BeNi$_2$Se$_3$ (space group P-3m1) was studied in ML-r²SCAN, where its interband ε2 (0.5 eV) equals 32.4. HfB$_2$ (space group P6/mmm) was studied in ML-r²SCAN, where its permittivity at 633 nm (ε2) equals 22.2. Within ML-r²SCAN, Sr$_3$Pt$_5$ (space group Cmcm) is found to have a colour CIELAB (L*) of 73.3. Within ML-r2SCAN shifted to the HSE06 gap, K$_2$RbIn$_3$F$_{12}$ (space group R-3m) is found to have a direct absorption at 589 nm of 0.0 per μm.